Neural-network predictions for real and hypothetical materials (not first-principles results):

Formula, Space group, Case, Method, Remark, Result
orthorhombic PdTbS2Cl, Pnma, "Pd vacancy (V_Pd), in the growth regime where the defect forms most readily", ML-r2SCAN with HSE06 band edges, further charges may be stable, defect formation energy with E_F halfway between the VBM and CBM 1.51 eV
tetragonal Sr2ZnBeS4, I-42m, "Se at the S position (Se_S), in the growth regime where the defect forms most readily", ML-r2SCAN with HSE06 band edges, further charges may be stable, defect formation energy with E_F halfway between the VBM and CBM 0.26 eV
La5Y4Th6Cu5As20, P21, "Ag on Cu's site, in the growth that favours it most", ML-r2SCAN with HSE06 band edges, further charges may be stable, defect formation energy with E_F halfway between the VBM and CBM 0.14 eV
In2O3, Ia-3, Mg on In's site, "an ML model of the study of a defect (r2SCAN, against HSE06's band edges, with one trapped carrier's self-interaction removed)", further charges may be stable, "E_form (mid-gap Fermi level, growth conditions favoring the defect) 1.63 eV"